Every entry in this file is a machine-learned estimate of what the listed functional would return, not a calculated or measured result. Some random noise has been added.

We report the estimated HSE06 binding energy for neutral defects (energy cost of separating the pair) for a B interstitial neighboring a Fe interstitial in 2H-Se2W as about 1.0 eV.
For a complex of an interstitial Zn atom and a C-for-F substitution in cubic CaF2, the binding energy (positive if they attract) (between neutral defects) at the estimated HSE06 level of theory is 3.8 eV.
The estimated HSE06 E_bind (> 0 is attractive) for neutral pair from neutral constituents for a defect pair of a vanadium interstitial defect and Ba on the B site in cubic BAs is 2.4 eV.
For a Vac_Ga-W_Ga pair in beta-gallium oxide, the E_bind (neutral pair from neutral constituents, energy cost of separating the pair) at the estimated HSE06 level of theory is about 4.5 eV.
When a H atom occupying a Se lattice site next to Cu in an interstitial position in ZnSe is treated with estimated HSE06, the binding energy of the complex (positive means attraction) for neutral pair from neutral constituents is 1.4 eV.
The pair binding energy for neutral pair from neutral constituents (positive = bound) obtained with estimated HSE06 for the vacancy–bromine complex (V(O)–Br(O)) in α-SnO is 1.0 eV.
Question: For interstitial Nb next to interstitial Ti in 3C-SiC (F-43m), what is the association energy (neutral pair from neutral constituents, positive means attraction) in estimated HSE06? Answer: 2.5 eV.
The estimated HSE06 data give the E_bind (isolated defects minus complex) for neutral defects for the (V_S–Re_Zn) defect complex in cubic ZnS as 1.15 eV.
With exchange and correlation described by estimated HSE06, the E_bind (isolated defects minus complex) for neutral defects for interstitial Cr next to interstitial O in zinc-blende AlAs (F-43m) is about 1.66 eV.
According to estimated HSE06, the pair binding energy (neutral pair from neutral constituents, positive if bound) for a palladium interstitial next to substitutional silicon on the lanthanum site (Pd_{i}–Si_{La}) in rhombohedral lanthanum aluminate (R-3c, rhombohedral) equals about 4.6 eV.
The E_bind (neutral pair from neutral constituents, positive if bound) obtained with estimated HSE06 for a substitutional Se impurity at the N site next to a substitutional Sc impurity at the Al site (Se_N–Sc_Al) in wurtzite aluminum nitride is 0.2 eV.
The binding energy of the complex (neutral pair from neutral constituents, positive = bound) for Zr in an interstitial position complexed with Fe in an interstitial position (Zr_i–Fe_i) in h-boron nitride, according to estimated HSE06, is about 2.2 eV.
In the estimated HSE06 description of the Al-Sc pair (AlGa–ScGa) in zinc blende gallium arsenide (F-43m), the binding energy of the complex (positive = bound) for neutral defects is about 0.6 eV.
